Q: What does ML-r²SCAN give for BaMg2Ta3B3O15 (space group Pban) (remark: without LO-TO splitting)?
A: The top optical phonon is 1275 cm-1.